Estimates from a network trained on simulations for real and hypothetical materials (not first-principles results).

Task: estimate the ML-r2SCAN+rVV10 with HSE06 band edges result for a native sodium interstitial in LiNaTe (lithium sodium telluride) [Pnma, orthorhombic] (in the growth that favours it most) (remark: further charges may be stable).
Answer: midgap formation energy 0.5 eV

Q: What does ML-r2SCAN give for CsCa7Ir6Pt2Al3S2 [Pmmm]?
A: The modulus of rigidity (G) is 35 GPa.

Task: estimate the ML-r2SCAN result for Mg7Tl2In7 [Cm].
Answer: ħω_p 6.1 eV

Q: What does ML-r2SCAN give for Th3Hg2C [Pmmn]?
A: The ħω_p is 3.1 eV.